UBaTe in P4/nmm; ML-r²SCAN+rVV10; rms Fermi velocity 2.54 ×10⁵ m/s
Ca2Co4Se3P in Amm2; ML-r²SCAN; rms Fermi velocity 2.23 ×10⁵ m/s
TiPtFe2Zn in P21/m; ML-r²SCAN; rms Fermi velocity 3.06 ×10⁵ m/s
Na2Hf7NbN9 in C2/m; ML-r²SCAN; rms Fermi velocity 4.90 ×10⁵ m/s
SrPdCuSn in R3m; ML-r²SCAN; rms Fermi velocity 8.2 ×10⁵ m/s
CuIr5 in Cm; ML-r²SCAN; rms Fermi velocity 3.71 ×10⁵ m/s
Ti4NbGeB2 in I4/mcm; ML-r²SCAN; rms Fermi velocity 2.45 ×10⁵ m/s
Mn5Si3 in Immm; ML-r²SCAN; rms Fermi velocity 2.67 ×10⁵ m/s
TiCr2Si6 in C222; ML-r²SCAN; rms Fermi velocity 2.24 ×10⁵ m/s
MoBa4Ir in Cmmm; ML-r²SCAN; rms Fermi velocity 3.20 ×10⁵ m/s
Zn2NbF in R3m; ML-r²SCAN; rms Fermi velocity 5.34 ×10⁵ m/s
Al2As in P2_1/c; ML-r²SCAN; rms Fermi velocity 7.01 ×10⁵ m/s
Ti4ZrSc in C2/m; ML-r²SCAN; rms Fermi velocity 2.42 ×10⁵ m/s
LiNb2InPt6 in P1; ML-r²SCAN; rms Fermi velocity 3.07 ×10⁵ m/s
CaFeTe in Pca2_1; ML-r²SCAN+rVV10; rms Fermi velocity 1.53 ×10⁵ m/s
BeMo7 in P4/mmm; ML-r²SCAN; rms Fermi velocity 6.09 ×10⁵ m/s
LuThNi2Ge6 in I4mm; ML-r²SCAN; rms Fermi velocity 5.65 ×10⁵ m/s
Ni4TiAl5 in P4/mmm; ML-r²SCAN; rms Fermi velocity 4.79 ×10⁵ m/s
LaMn4CoCu6 in P-1; ML-r²SCAN; rms Fermi velocity 2.26 ×10⁵ m/s
Ba2Sr2YPd3O9 in P3; ML-r²SCAN; rms Fermi velocity 1.83 ×10⁵ m/s
Y2ScRh4Pt3 in P-4m2; ML-r²SCAN; rms Fermi velocity 3.82 ×10⁵ m/s
HfZnGa2 in P4/mmm; ML-r²SCAN; rms Fermi velocity 10.3 ×10⁵ m/s
ordered Mg0.8Zn0.2Sn in P4/mmm; ML-r²SCAN; rms Fermi velocity 13.0 ×10⁵ m/s
NbFe3Bi in Pm-3m; ML-r²SCAN; rms Fermi velocity 3.39 ×10⁵ m/s
Nb2Zn2Ga2Co3Ru3 in C2; ML-r²SCAN; rms Fermi velocity 2.87 ×10⁵ m/s
CaRh6Si3As in P-6m2; ML-r²SCAN; rms Fermi velocity 4.34 ×10⁵ m/s
Nd3Be4Co9B8 in P-6m2; ML-r²SCAN; rms Fermi velocity 2.57 ×10⁵ m/s
Ga5Si in P-62m; ML-r²SCAN; rms Fermi velocity 14.0 ×10⁵ m/s
Cd5Zn2 in C2/c; ML-r²SCAN; rms Fermi velocity 11.1 ×10⁵ m/s
La2Ag2In3 in C2/m; ML-r²SCAN; rms Fermi velocity 4.23 ×10⁵ m/s
Y2TiAs4Ga3 in P2/c; ML-r²SCAN; rms Fermi velocity 4.07 ×10⁵ m/s
BaIrAuIn2 in Imm2; ML-r²SCAN; rms Fermi velocity 5.57 ×10⁵ m/s